A fitted model's guesses for known or invented materials (not calculations):

B6Be2Ir9Rh3Zr2 [C2] was studied in ML-r2SCAN meta-GGA, where its compression modulus equals 280 GPa.
the AlGaS3 bilayer was studied in ML-r2SCAN+rVV10 (remark: this method failed a lab check), where its interlayer separation energy equals 0.271 J m⁻².
Cr(110) on MgF2(100) (rutile structure) was studied in ML-r2SCAN+rVV10 with HSE06 band edges, where its n-type Schottky barrier height equals 2.75 eV.
A Sc vacancy (V(Sc)) in O7Sc2Ti2 [C2/m] (at the chemical potential limit most favorable to the defect) was studied in ML-r2SCAN with HSE06 band edges (remark: further charges may be stable), where its formation energy ΔE_f with the Fermi level at the center of the bandgap equals 3.43 eV.
amorphous C0.38H0.31O0.18Si0.13 (2.124 g/cc) was studied in ML-r2SCAN+rVV10 (remark: a learned potential made the glass), where its formation energy per atom (E_form) equals -0.59 eV per atom.
A (01-12)-oriented surface of Ba9GeMg3N12Ti2 [R-3] was studied in ML-r2SCAN meta-GGA, where its surface energy γ equals 0.70 J m⁻².
Within ML-r2SCAN+rVV10, F-43m CuCl(110) on I-42d CdSnP2(110) (remark: this method failed a lab check) is found to have a work of interfacial separation of 0.92 J m⁻².
a β-Al0.75Ga1.25O3/β-Al0.25In0.25Ga1.5O3 heterostructure, pseudomorphic on β-AlIn0.25Ga0.75O3(001) was studied in an ML model of a dielectric-dependent hybrid + SOC (remark: this method failed a lab check), where its valence band offset of β-Al0.75Ga1.25O3 with respect to β-Al0.25In0.25Ga1.5O3 equals -0.07 eV.
Within ML-r2SCAN meta-GGA, Al3PSe3 [Pmm2] is found to have an optical dielectric constant calculated with r2SCAN of 5.87.
Within ML-r2SCAN+rVV10, amorphous Zn0.55Mg0.3In0.15O1.07 (remark: a learned potential made the glass) is found to have a dens. of 5.08 g/cm³.
Cr2Mg14S10Se7 [R-3m] was studied in ML-r2SCAN meta-GGA, where its predicted E_gap equals 1.28 eV.
a film of Sb on GaSb (110) was studied in ML-r2SCAN meta-GGA, where its interface energy per unit area equals 0.53 J m⁻².
Within ML-r2SCAN meta-GGA, EuIn2Pd [Cmcm] is found to have an intrinsic resistivity at 300 K of 22.4 uOhm cm.
Sc4Pd5Pt [C2/m] was studied in ML-r2SCAN meta-GGA, where its compression modulus equals 133 GPa.
Within ML-r2SCAN with HSE06's shift, amorphous Al0.64As0.36 (remark: a learned potential made the glass; this method failed a lab check) is found to have a predicted optical band gap E_g from the Tauc plot of 2.02 eV.
A (010)-oriented surface of CuHf4Ni6Zn [Pmm2] was studied in ML-r2SCAN meta-GGA, where its DFT-r2SCAN adsorption energy of atomic carbon equals 1.74 eV.
α-Tl (0001)/orthorhombic Na2PtO2 (001) was studied in ML-r2SCAN+rVV10 with HSE06 band edges (remark: this method failed a lab check), where its n-type Schottky barrier height equals 1.77 eV.
Within ML-r2SCAN meta-GGA, a film of MgGa2 on InGaP2 (001) is found to have an interface energy per unit area of 0.29 J m⁻².
Within ML-r2SCAN meta-GGA, Pt4U3 [P4/mmm] is found to have a plasma energy of 2.58 eV.
Within ML-r2SCAN+rVV10, amorphous Al0.75Si0.11Hf0.07Mg0.07O1.55 (remark: a learned potential made the glass) is found to have a dens. of 3.65 g/cm³.
Within ML-r2SCAN+rVV10, C15H23AuSi [P-1] is found to have a predicted E_gap of 3.62 eV.
Within ML-r2SCAN meta-GGA, the interface between crystalline Al3Au and a-HfO2 (remark: a learned potential made the glass) is found to have an unrelaxed W_sep of 2.21 J m⁻².
Within ML-r2SCAN meta-GGA, NaZn13 [Fm-3c] is found to have a shear modulus of 53 GPa.
a film of ZrW2 on Si (100), with In segregation was studied in ML-r2SCAN with HSE06 band edges (remark: this method failed a lab check), where its n-type Schottky barrier height equals 0.34 eV.